ML estimates for known or invented materials (not simulated directly).

Calculations on amorphous SiO2/HfO2 with an oxide layer of 50% B and 50% Ta with ML-r2SCAN meta-GGA (remark: a learned potential made the glass; this method failed a lab check; the HfO2 is largely crystalline) yield a gate threshold voltage shift of -0.218 V.
With ML-r2SCAN meta-GGA, we obtain for an amorphous SiO₂/HfO₂ gate stack with 50% Ag–50% Nb oxide dipole layer (remark: a learned potential made the glass; this method failed a lab check; the HfO2 is largely crystalline) a gate threshold voltage shift of -0.636 V.
Calculations on amorphous SiO2/HfO2 with an oxide layer of 50% Li and 50% Te with ML-r2SCAN meta-GGA (remark: a learned potential made the glass; this method failed a lab check; the HfO2 is largely crystalline) yield a gate threshold voltage shift of -0.943 V.
Calculations on amorphous SiO₂/HfO₂ with a dipole layer of Te oxide (10.9×10¹⁴ cations/cm²) with ML-r2SCAN meta-GGA (remark: a learned potential made the glass; this method failed a lab check; the HfO2 is largely crystalline) yield a gate threshold voltage shift of -0.913 V.
Calculations on an amorphous SiO₂/HfO₂ gate stack with 50% B–50% Mg oxide dipole layer with ML-r2SCAN meta-GGA (remark: a learned potential made the glass; this method failed a lab check; the HfO2 is largely crystalline) yield a gate threshold voltage shift of -0.281 V.
Calculations on an amorphous SiO₂/HfO₂ gate stack with 75% Lu–25% Mg oxide dipole layer with ML-r2SCAN meta-GGA (remark: a learned potential made the glass; this method failed a lab check; the HfO2 is largely crystalline) yield a gate threshold voltage shift of -0.264 V.
Calculations on an amorphous SiO₂/HfO₂ gate stack with 75% Pm–25% Dy oxide dipole layer with ML-r2SCAN meta-GGA (remark: a learned potential made the glass; this method failed a lab check; the HfO2 is largely crystalline) yield a gate threshold voltage shift of -0.515 V.
With ML-r2SCAN meta-GGA, we obtain for an amorphous SiO₂/HfO₂ gate stack with 75% Li–25% In oxide dipole layer (remark: a learned potential made the glass; this method failed a lab check; the HfO2 is largely crystalline) a gate threshold voltage shift of -0.760 V.
Calculations on amorphous SiO2/HfO2 with an oxide layer of 50% Mo and 50% Al with ML-r2SCAN meta-GGA (remark: a learned potential made the glass; this method failed a lab check; the HfO2 is largely crystalline) yield a gate threshold voltage shift of 0.037 V.
Calculations on an amorphous SiO₂/HfO₂ gate stack with 75% Th–25% P oxide dipole layer with ML-r2SCAN meta-GGA (remark: a learned potential made the glass; this method failed a lab check; the HfO2 is largely crystalline) yield a gate threshold voltage shift of -0.412 V.
With ML-r2SCAN meta-GGA, we obtain for an amorphous SiO₂/HfO₂ gate stack with 75% V–25% Ti oxide dipole layer (remark: a learned potential made the glass; this method failed a lab check; the HfO2 is largely crystalline) a gate threshold voltage shift of -0.220 V.
Calculations on an amorphous SiO₂/HfO₂ gate stack with 50% Al–50% Bi oxide dipole layer with ML-r2SCAN meta-GGA (remark: a learned potential made the glass; this method failed a lab check; the HfO2 is largely crystalline) yield a gate threshold voltage shift of -0.355 V.